Estimated by a model fitted to DFT

Calculations on Ga on C's site next to S on Si's site in 4H-SiC (P63mc) with ML-estimated HSE06 (remark: shallow levels aren't counted) yield a transition level above valence band (+1/0) of 2.52 eV.

Calculations on the Cr–Co complex (Crᵢ–Coᵢ) in Si with estimated HSE06 (remark: shallow levels aren't counted) yield a transition level above valence band (+2/+1) of 0.43 eV.

With ML-HSE06, we obtain for the H–Be complex (Hᵢ–Be_Zr) in baddeleyite (ZrO₂) (remark: shallow levels aren't counted) a transition level above valence band (+1/-1) of 1.19 eV.

Calculations on the Cr–In complex (Crᵢ–In_Hf) in baddeleyite-type HfO₂ with estimated HSE06 (remark: shallow levels aren't counted) yield a transition level above valence band (-1/-2) of 5.07 eV.

Calculations on Cu on Ga's site next to interstitial Fe in wurtzite GaN (P63mc) with estimated HSE06 (remark: shallow levels aren't counted) yield a transition level above valence band (+2/+1) of 0.26 eV.